Estimated by a model fitted to DFT

Within estimated r²SCAN+rVV10, the hafnium oxide (001) [Pbca]/tetragonal zirconia(100) interface is found to have an interfacial work of separation of 2.12 J/m^2. Within estimated r²SCAN+rVV10, the Ta-terminated ditantalum nitride (0001)/cobalt(0001) interface (remark: this method has passed no lab check, and failed one on pairs that react) is found to have an interfacial work of separation of 5.68 J/m^2. the D022 NbGa₃(101)/orthorhombic molybdenum trioxide (100) interface was studied in estimated r²SCAN+rVV10 (remark: this method failed a lab check: work of separation), where its interfacial work of separation equals 1.5 J/m^2. Within estimated r²SCAN+rVV10, the tetragonal calcium hydride iodide (001)/cubic magnesium sulfide (100) interface is found to have an interfacial work of separation of 0.21 J/m^2.